- Cu3BN2: ML-estimated direct gap ~ 2.1 eV
- lead bromide (Pb6Br13): ML-estimated total thermal conductivity ~ 0.233 W/(m K)